Machine-learning estimates for real and hypothetical materials

[ML-r²SCAN] interface between crystalline Ti3V and a-HfO2 (remark: a learned potential made the glass): work of separation W_sep without relaxation = 4.46 J m-2
[ML-r²SCAN] PdPt9Ga2 (P4/mmm, No. 123): shear modulus G = 66 GPa
[ML-r²SCAN] lead(II) oxide (C2/c, No. 15): ε_∞ (r2SCAN) = 6.05
[ML-r²SCAN] non-crystalline SiSe (atomic ratio Si:Se = 14:86) (remark: a learned potential made the glass): total dielectric constant (electronic + ionic) = 7.00